Machine-learning estimates, not calculations

nickel monoaluminide (110) deposited on rutile-structured silica(110) was studied in ML-r2SCAN+rVV10 (remark: this method failed a lab check: a work of adhesion's change between two substrates), where its work of separation equals 0.78 J/m².
Within ML-r2SCAN+rVV10, the CuAl(001)/sodium(111) interface is found to have a work of separation of 1.43 J/m².
Within ML-r2SCAN+rVV10, P4/mbm Mo3B2(110) on Cmcm HfSi2(001) is found to have a work of separation of 4.43 J/m².
the niobium(110)/hexagonal lanthanum(0001) interface was studied in ML-r2SCAN+rVV10, where its work of separation equals 2.71 J/m².
Within ML-r2SCAN+rVV10, Fddd TiSi2(111) on Fm-3m Al(111) is found to have a work of separation of 1.86 J/m².
Within ML-r2SCAN+rVV10, the magnesium diboride (0001)/rhombohedral alumina(0001) interface (remark: this method failed a lab check: work of separation) is found to have a work of separation of 0.98 J/m².
Within ML-r2SCAN+rVV10, Pnma ZrGe(001) on P63/mmc WB2(0001) is found to have a work of separation of 3.99 J/m².
Within ML-r2SCAN+rVV10, the Ti<sub>6</sub>Ge<sub>5</sub>(011)/neodymium(III) sulfide (101) interface (remark: this method failed a lab check: work of separation) is found to have a work of separation of 1.28 J/m².
Within ML-r2SCAN+rVV10, the tantalum nitride (10-10) [P-6m2]/barium zinc oxysulfide (010) interface (remark: this method failed a lab check: work of separation) is found to have a work of separation of 0.41 J/m².
Au(111) on NiGe(210) (MnP structure) was studied in ML-r2SCAN+rVV10 (remark: this method has passed no lab check, and failed one on pairs that react), where its work of separation equals 2.09 J/m².
Within ML-r2SCAN+rVV10, P42/mnm IrO2(110) on Fm-3m CoSi2(111) is found to have a work of separation of 3.19 J/m².
Within ML-r2SCAN+rVV10, I41/amd Mo2N(001) on Fm-3m BaO(100) (remark: this method failed a lab check: work of separation) is found to have a work of separation of 1.08 J/m².
lead(111) deposited on lanthanum scandate (001) was studied in ML-r2SCAN+rVV10 (remark: this method failed a lab check: a work of adhesion's change between two substrates), where its work of separation equals 0.59 J/m².
lithium(110) deposited on Hf-terminated hafnium diboride (0001) was studied in ML-r2SCAN+rVV10 (remark: this method has passed no lab check, and failed one on pairs that react), where its work of separation equals 2.17 J/m².
the AlB2-type yttrium disilicide (10-10)/yttrium sesquicarbide (110) interface was studied in ML-r2SCAN+rVV10, where its work of separation equals 2 J/m².
Within ML-r2SCAN+rVV10, the copper dialuminide (211)/Zr<sub>5</sub>Al<sub>3</sub>C(10-11) interface is found to have a work of separation of 3.31 J/m².